Estimated by a model fitted to DFT

* c-boron arsenide, Y–N complex (YB–NAs): ML-predicted HSE association energy for neutral defects (positive means attraction) 1.35 eV
* ZB gallium arsenide, S–Hf complex (SAs–HfGa): estimated HSE association energy for Hf_Ga⁺ + S_As⁺ + 2 e⁻ → (Hf_Ga–S_As)⁰ (positive means attraction) 0.3 eV
* zinc-blende GaP in F-43m, Si on Ga's site next to Y on Ga's site: ML-HSE association energy for neutral defects (positive means attraction) 0.11 eV
* monoclinic HfO2 in P21/c, vacancy of Hf next to interstitial Co: estimated HSE association energy for Va_Hf⁴⁻ + Co_i⁺ → (Va_Hf–Co_i)³⁻ (positive means attraction) 2.9 eV
* alpha-alumina, Ni–S complex (Ni_i–S_O): estimated HSE association energy for S_O⁺ + Ni_i²⁺ → (S_O–Ni_i)³⁺ (positive means attraction) 0.15 eV
* 2H-aluminum nitride, Sc–As complex (ScAl–AsN): ML-predicted HSE association energy for As_N³⁺ + Sc_Al⁰ + h⁺ → (As_N–Sc_Al)⁴⁺ (positive means attraction) 0.66 eV
* zinc blende ZnSe, Ni–Li complex (NiZn–LiZn): ML-HSE association energy for Li_Zn⁻ + Ni_Zn⁺ → (Li_Zn–Ni_Zn)⁰ (positive means attraction) 0.43 eV
* diamond (carbon), Cr–Sn complex (Cr_i–Sn_C): estimated HSE association energy for Fermi energy at the valence band edge (positive means attraction) 0.77 eV
* c-boron nitride, Sc–Sb complex (ScB–SbB): ML-HSE association energy for Sb_B⁻ + Sc_B⁰ → (Sb_B–Sc_B)⁻ (positive means attraction) 0.66 eV
* wurtzite GaN in P63mc, Be on Ga's site next to interstitial N: ML-estimated HSE association energy for neutral defects (positive means attraction) 3.18 eV
* CuAu-type In0.5Ga0.5As, Zr–Ti complex (ZrGa–TiGa), an ordered alloy: surrogate HSE association energy for neutral defects (positive means attraction) -0.22 eV
* wurtzite zinc oxide, Cu–Br complex (CuZn–BrO): surrogate HSE association energy for Br_O⁺ + Cu_Zn⁰ + e⁻ → (Br_O–Cu_Zn)⁰ (positive means attraction) 0.74 eV